Estimates, from a fitted model

Columns: ML-estimated work function [eV]; ML-estimated maximum zone-centre phonon frequency [meV]
InAl2: 4.11 31.8
Sb0.02Bi0.98 (#229): 4.27 10.8
Hg0.4Li0.6Lu: 3.28 29.9
Gd0.4Y1.6SCl4: 4.51 43.4
CaAg6: 3.91 24.4
CaGd4TiS9: 4.54 48.3
GdN6: 4.60 268
P0.3Zn0.7: 4.71 39.5
LaB5.2Ge0.8: 3.47 129
Nb2C0.8464Se0.0736: 3.48 77.7
Ce0.84Ca0.16Si6 (#221): 4.18 57.0
CoPSe3: 5.13 61.5
TaAu: 4.52 18.6
N2H3: 4.86 451
Te0.05Ge0.95: 4.77 36.0
HoPtGe: 3.48 28.2